Estimates for ideal, clean interfaces

Calculations on Fm-3m ThO2(110) on P-4m2 AlInP2(001) [zincblende (100)] with ML-r²SCAN+rVV10 yield a work of separation of 1.24 J m⁻². Calculations on Yb(100) (Fm3̄m)/ZnS(100) (F4̄3m) with ML-r²SCAN+rVV10 (remark: this method failed a lab check: work of separation) yield a work of separation of 2.33 J m⁻². Calculations on CuPd(110)/C-terminated WC(0001) with ML-r²SCAN+rVV10 (remark: this method has passed no lab check, and failed one on pairs that react) yield a work of separation of 4.38 J m⁻². With ML-r²SCAN+rVV10, we obtain for LaYO₃(100) (Pnma)/BaMgF₄(010) (Cmc2₁) a work of separation of 0.96 J m⁻².